the (101̄) TiHf₅C₆ surface [C2/m, no. 12] was studied in ML-RPBE, where its DFT-RPBE adsorption energy E_ads of H equals -0.49 eV.
BaSc₂Zn₃In₄Ge₂ [R3̄m, no. 166] was studied in ML-r²SCAN, where its estimated energy gap equals 0.00 eV.
Within ML-r²SCAN, LuTeB₄ [Pbam, no. 55] is found to have an E_f of -0.41 eV/atom.
Within ML-r²SCAN, Ba₂Sr₃Zn₇ [P6̄2m, no. 189] is found to have an E_f of -0.18 eV/atom.
NiMoO₄ [Cmcm, no. 63] was studied in ML-r2SCAN+U, where its electron band mass equals 5.7 m_0.
Within ML-r2SCAN+rVV10, the (101̄0) PtSc₇Cl₁₂ surface [R3̄, no. 148] is found to have a surface energy of 0.36 J/m^2.
Within ML-r²SCAN, ScRhPtGe [I4̄m2, no. 119] is found to have an estimated energy gap of 0.00 eV.
the (001) BiScO₃ surface [C2/m, no. 12] (from the bulk band edges) was studied in ML-r²SCAN, where its valence band maximum below the vacuum level equals 5.15 eV.
Within ML-r²SCAN, amorphous Ge22As9Se56Te13 (remark: a learned potential made the glass) is found to have a zero-frequency dielectric constant of 10.2.
ordered ScSe₀.₅S₀.₅ [P6̄m2, no. 187] was studied in ML-r²SCAN, where its electron-phonon resistivity at 300 K equals 41.1 μΩ cm.
Sc2ZrRu5Mg2 [P4/mbm] was studied in ML-r²SCAN, where its ω_p equals 3.69 eV.
Within ML-r²SCAN, the amorphous ZrO₂/W₃Rh interface (remark: a learned potential made the glass) is found to have an unrelaxed interfacial separation energy per unit area of 2.94 J/m^2.
Fm-3m LaH2(110) on P3221 SiO2(10-10), fit 3 was studied in ML-r2SCAN+rVV10 with HSE06 band edges (remark: this method failed a lab check), where its n-type Schottky barrier equals 2.44 eV.
Li₃₁BaO(CN₂)₁₅(OH) [Cm, no. 8] was studied in ML-r2SCAN+rVV10, where its compression modulus equals 51.3 GPa.
YScNi₂P₂O₂ [R3m, no. 160] was studied in ML-HSE06, where its estimated energy gap equals 0.00 eV.
An O vacancy defect (v_O) in LaYGe₂O₇ [R3, no. 146] was studied in ML-r2SCAN with HSE06 band edges (remark: further charges may be stable), where its (0/−) defect level above the top of the valence band equals 5.04 eV.
the (001) CdAu₂SnS₄ surface [P4̄2c, no. 112] (from the bulk band edges) was studied in ML-HSE06, where its valence band maximum below the vacuum level equals 6.32 eV.
Within ML-HSE06, Sc₄GaN [I4₁md, no. 109] is found to have an estimated energy gap of 0.00 eV.
Li-doped W at 550 K was studied in ML-r²SCAN, where its ΔG_seg (bulk → GB) equals -0.83 eV.
the interface between Pt₇Cu and 3C-SiC(001) was studied in ML-r2SCAN with HSE06 band edges (remark: this method failed a lab check), where its n-type Schottky barrier equals 0.73 eV.
Si₀.₅₉La₀.₄₁O₁.₃₅N₀.₃ glass was studied in ML-HSE06 (remark: a learned potential made the glass), where its estimated band gap (tail states included) equals 4.65 eV.
Within ML-r²SCAN, the (001) Zn₅O₂(PO₄)₂ surface [P1̄, no. 2] (from the bulk band edges) is found to have a valence band maximum below the vacuum level of 7.29 eV.
Within ML-r²SCAN, the interface between WN and In₂AsP(110) is found to have a specific interfacial energy of -0.94 J/m^2.
Within ML-r²SCAN, the amorphous HfO₂/crystalline Mg₃Mo interface (remark: a learned potential made the glass) is found to have an unrelaxed interfacial separation energy per unit area of 2.35 J/m^2.
Al3Be on amorphous Al2O3 was studied in ML-r²SCAN (remark: a learned potential made the glass; this method failed a lab check), where its WF_eff equals 3.65 eV.
ZrIBr [Cm, no. 8] (for T = 300 K) was studied in ML-r2SCAN+rVV10, where its k_L (no isotope scattering) equals 8.1 W/(m K).
Within ML-r2SCAN+rVV10, a ScAlO₃(100)/cubic BN(110) stack (remark: this method failed a lab check) is found to have an interface separation energy of 1.75 J/m^2.
the (001) SbF₃ surface [Ama2, no. 40] was studied in ML-r2SCAN+rVV10, where its surface energy equals 0.23 J/m^2.
Within ML-HSE06, Cd₁₅Be₄InS₂₀ [P1, no. 1] is found to have an electronic dielectric constant of 5.57.
the (211) HfPd₄Sb₂ surface [P4₂/mnm, no. 136] was studied in ML-r²SCAN, where its work function equals 4.59 eV.
the (011̄) C₁₇H₁₅N₇O surface [P1̄, no. 2] was studied in ML-r²SCAN, where its valence band maximum below the vacuum level equals 5.52 eV.
amorphous Sb86La14 oxide was studied in an ML model of a learned potential, where its mass density (ρ) equals 4.70 g/cm³.